| Crystal | Symmetry | System | Theory | Remark | Result |
|---|---|---|---|---|---|
| AuIn2/CdTe(110) | - | - | ML-DFT-r2SCAN | - | γ_int 0.52 J/m^2 |
| Ta4V2Ga2Zn4C3 | C2/c | - | ML-DFT-r2SCAN | - | predicted energy gap 0.00 eV |
| Ru6ScV5 | Cmmm, orthorhombic | - | ML-DFT-r2SCAN | - | ΔHf -0.37 eV per atom |
| WN(10-10)/SrSi6N8(100) junction | - | - | ML-r2SCAN+rVV10 | this method failed a lab check | separation work 1.96 J/m^2 |
| Sn | Fd-3m, cubic | diffusion of interstitial tin, path: the easiest | ML-r2SCAN on a learned potential's paths | - | migration energy barrier 0.25 eV |
| CuO8PuRb4Si | Cc, monoclinic | oxygen interstitial | ML-r2SCAN with HSE06 band edges | further charges may be stable | charge-state transition level (0/-) referenced to the VBM 1.77 eV |
| amorphous Ag21Ge5Te54S20 | - | - | ML-r2SCAN+rVV10 | a learned potential made the glass | formation energy relative to the pure elements 0.04 eV per atom |
| Li2C5O5·2H2O | C2/c | O vacancy | ML-DFT-HSE06 | further charges may be stable | charge-state transition level (+/0) referenced to the VBM 0.90 eV |
| Cd2Cl2P | P21/c, monoclinic | - | ML-r2SCAN+rVV10 | - | effective hole mass 0.67 m_0 |
| V(110) on LiGaO2(010) (β-NaFeO2 structure) | - | - | ML-r2SCAN+rVV10 with HSE06 band edges | - | electron injection barrier 0.81 eV |
| AsFrS3 | P21, monoclinic | - | ML-r2SCAN+rVV10 | - | modulus of rigidity (G) 7.1 GPa |
| Mn6S5 | C2/m, monoclinic | - | ML-r2SCAN+rVV10 | - | ΔHf -0.93 eV per atom |
| W6Mn7 | R-3m | (20-25) surface | an ML model of the study of adsorption in HSE06+D4 (starting from r2SCAN's structures) | - | CO adsorption energy (HSE06+D4) -2.76 eV |
| InCrO3 | Pnma | (013) surface | ML-r2SCAN+rVV10 | - | surface formation energy 1.92 J/m^2 |
| CdF2(111) covered by Li2Se(110) | - | - | ML-r2SCAN+rVV10 with HSE06 band edges | - | Ev(Li2Se) - Ev(CdF2) 3.91 eV |
| AuCl5Rb6 | C2/m, monoclinic | - | ML-DFT-HSE06 | - | predicted energy gap 4.90 eV |
| amorphous Te73Ti14W13 oxide | - | - | ML-DFT-r2SCAN | a learned potential made the glass | static dielectric constant ε0 24.5 |
| AgHf8Zn2 | Immm, orthorhombic | - | ML-DFT-r2SCAN | - | predicted energy gap 0.00 eV |
| La0.5Bi0.5Al0.25Sc0.75O3/SrZr0.75Hf0.25O3 on KTaO3(001) | - | - | an ML model of a dielectric-dependent hybrid+SOC | this method failed a lab check | Ev(La0.5Bi0.5Al0.25Sc0.75O3) - Ev(SrZr0.75Hf0.25O3) 1.29 eV |
| Bi2K | Cmcm, orthorhombic | Bi–K antisite pair, charge: 0 | ML-DFT-r2SCAN | - | site-exchange energy for two neighboring atoms 1.26 eV |
| NaSbO3/Ba0.5Sr0.5HfO3 on SrTiO3(001) | - | - | an ML model of a dielectric-dependent hybrid+SOC | this method failed a lab check | Ev(NaSbO3) - Ev(Ba0.5Sr0.5HfO3) -0.53 eV |
| crystalline Hf3Al deposited on a-HfO2 | - | - | ML-DFT-r2SCAN | a learned potential made the glass; this method failed a lab check | effective work function (EWF) 3.56 eV |
| Ga2Se2IBr | Cm | - | ML-DFT-HSE06 | - | predicted energy gap 2.30 eV |
| non-crystalline SiAlTiON (24.2 at.% Si, 9.5 at.% Al, 2.9 at.% Ti, 52.5 at.% O and 10.8 at.% N) | - | - | an ML model of a learned potential | - | mass density (ρ) 2.56 g/cm3 |
| HfO4Sn | Cmmm, orthorhombic | chlorine substitutional on oxygen | ML-DFT-HSE06 | further charges may be stable | charge-state transition level (+/0) referenced to the VBM 4.04 eV |
| AgLa3S7Si | P63, hexagonal | nickel substitutional on silver | ML-r2SCAN with HSE06 band edges | further charges may be stable | charge-state transition level (+/0) referenced to the VBM 1.41 eV |
| BaPd(010)/ZnSb(001) stack | - | - | ML-r2SCAN+rVV10 with HSE06 band edges | this method failed a lab check | electron injection barrier 0.37 eV |
| non-crystalline S-Te-Ge (38 at.% Te and 22 at.% Ge, balance S) | - | - | ML-r2SCAN+rVV10 | a learned potential made the glass | mass density (ρ) 4.09 g/cm3 |
| AlInMnO6Sc | P31m, trigonal | - | ML-DFT-r2SCAN | - | effective hole mass 4.9 m_0 |
| Ga8S6SeSn3Sr | P2/c, monoclinic | - | ML-DFT-r2SCAN | - | αV/3 at 300 K 8.8 10⁻⁶/K |
| Ni3Sn4(001)/CdO(100) stack | - | - | ML-r2SCAN+rVV10 with HSE06 band edges | this method failed a lab check | electron injection barrier -0.95 eV |
| CuMg2O4Sc | P-3m1, trigonal | - | ML-DFT-r2SCAN | - | ΔHf -2.77 eV per atom |